SrYAgSe3 (#63), at 300 K by ML-r2SCAN+rVV10 -> % of heat-carrying phonon scattering from 4ph processes 15.3
YIn3O6 (#13), at 300 K by ML-r²SCAN -> % of heat-carrying phonon scattering from 4ph processes 3.90
Ga3SnTeSe5 (Pm), at 300 K by ML-r2SCAN+rVV10 -> % of heat-carrying phonon scattering from 4ph processes 12.2
indium oxybromide (InOBr) (#59), at 300 K by ML-r2SCAN+rVV10 -> % of heat-carrying phonon scattering from 4ph processes 18.9
SrLaAgSe2S (#63), at 300 K by ML-r²SCAN -> % of heat-carrying phonon scattering from 4ph processes 12.6
Y3Mg21Ir7O46 (#2), at 300 K by ML-r²SCAN -> % of heat-carrying phonon scattering from 4ph processes 6.1
TbY2O4I (#123), at 300 K by ML-r²SCAN -> % of heat-carrying phonon scattering from 4ph processes 9.4
ZnCrTeO6 (P-31c), at 300 K by ML-r²SCAN -> % of heat-carrying phonon scattering from 4ph processes 8.3
BiCoMn2O6 (#29), at 300 K by ML-r²SCAN -> % of heat-carrying phonon scattering from 4ph processes 8.1
CaFeP4O12 (#63), at 300 K by ML-r2SCAN+U -> % of heat-carrying phonon scattering from 4ph processes 29.7
SrP10 (Cmc21), at 300 K by ML-r²SCAN -> % of heat-carrying phonon scattering from 4ph processes 15.2
Tl2PuF6 (#136), at 300 K by ML-r²SCAN -> % of heat-carrying phonon scattering from 4ph processes 27.0
cadmium metasilicate (CdSiO3) (#15), at 300 K by ML-r²SCAN -> % of heat-carrying phonon scattering from 4ph processes 13.1
Pm2O3 (P-3m1), at 300 K by ML-r²SCAN -> % of heat-carrying phonon scattering from 4ph processes 12.4
SrAs10 (#36), at 300 K by ML-r²SCAN -> % of heat-carrying phonon scattering from 4ph processes 15.9
La4Si3Sb2O12 (R-3m), at 300 K by ML-r2SCAN+U -> % of heat-carrying phonon scattering from 4ph processes 12.7